amorphous Al0.5P0.5O1.45N0.36 on GaAs by ML-r2SCAN with hybrid band edges (remark: a learned potential made the glass; this method failed a lab check) → conduction band offset (CBO, Al<sub>0.5</sub>P<sub>0.5</sub>O<sub>1.45</sub>N<sub>0.36</sub> minus GaAs) 3.36 eV
a-Be<sub>0.8</sub>Mg<sub>0.2</sub>O/4H-SiC by ML-r2SCAN with hybrid band edges (remark: a learned potential made the glass; this method failed a lab check) → conduction band offset (CBO, Be<sub>0.8</sub>Mg<sub>0.2</sub>O<sub>1</sub> minus 4H-SiC) 1.57 eV
a-Sr<sub>0.6</sub>Ta<sub>0.4</sub>O<sub>1.6</sub>/1L MoSe<sub>2</sub> by ML-r2SCAN with hybrid band edges (remark: a learned potential made the glass; this method failed a lab check) → conduction band offset (CBO, Sr<sub>0.6</sub>Ta<sub>0.4</sub>O<sub>1.6</sub> minus MoSe<sub>2</sub>) 3.01 eV
a-P<sub>2</sub>S<sub>5</sub>/GaAs by ML-r2SCAN with hybrid band edges (remark: a learned potential made the glass; this method failed a lab check) → conduction band offset (CBO, P<sub>2</sub>S<sub>5</sub> minus GaAs) 2.01 eV
a-Si<sub>0.7</sub>La<sub>0.3</sub>O<sub>1.13</sub>N<sub>0.48</sub>/Si by ML-r2SCAN with hybrid band edges (remark: a learned potential made the glass; this method failed a lab check) → conduction band offset (CBO, Si<sub>0.7</sub>La<sub>0.3</sub>O<sub>1.13</sub>N<sub>0.48</sub> minus Si) 2.09 eV
amorphous Zn1O0.73N0.18 on GaN by ML-r2SCAN with hybrid band edges (remark: a learned potential made the glass; this method failed a lab check) → conduction band offset (CBO, Zn<sub>1</sub>O<sub>0.73</sub>N<sub>0.18</sub> minus GaN) -0.78 eV
a-Al<sub>0.8</sub>Hf<sub>0.2</sub>O<sub>1.6</sub>/Si by ML-r2SCAN with hybrid band edges (remark: a learned potential made the glass; this method failed a lab check) → conduction band offset (CBO, Al<sub>0.8</sub>Hf<sub>0.2</sub>O<sub>1.6</sub> minus Si) 1.62 eV
a-Ta<sub>0.8</sub>Ti<sub>0.2</sub>O<sub>2.06</sub>N<sub>0.23</sub>/4H-SiC by ML-r2SCAN with hybrid band edges (remark: a learned potential made the glass; this method failed a lab check) → conduction band offset (CBO, Ta<sub>0.8</sub>Ti<sub>0.2</sub>O<sub>2.06</sub>N<sub>0.23</sub> minus 4H-SiC) -0.02 eV